Estimates, from a fitted model

For each compound: ML-estimated band gap [electron-volts]; ML-estimated melting point T_m [K]; ML-estimated volume per atom [Å³]; ML-estimated coefficient of thermal expansion [10⁻⁶/K]
CaHo2Te5O14: 3.80, 1300, 15.60, 14
Ba3Sn0.4Bi2.6Se8: 0.81, 1300, 30.7, 16
EuMg3Zn2Ag3Sb5: 0.45, 1100, 24.1, 18
trigonal Y0.5Ho1.5SO2 (#164): 4.54, 2400, 16.29, 9
Na2W0.92S0.08O4: 4.85, 1100, 14.01, 22
CdAgAsS4: 2.16, 840, 22.6, 11
triclinic SrBi2B2In2O10 (#2): 3.02, 1400, 12.96, 11
tetragonal SiTl0.8Ag3.2O4 (#86): 2.33, 1000, 15.15, 14
AlAs0.35Sb0.65: 1.67, 1400, 26.6, 4.3
AgCdGaTe3: 1.23, 1000, 31.1, 7.1
Ge3Si3As4Pb9S27: 2.07, 970, 24.0, 15
In8S9.8Te5.2: 1.64, 1000, 26.8, 12
Sr2B6O11: 6.98, 1400, 10.94, 14
Ni0.63Hg0.37S: 0.85, 1100, 17.18, 13
Cs2NaCe0.02Sc0.98I6: 2.99, 900, 43.0, 34
K2SiZnO4: 5.32, 1500, 14.67, 15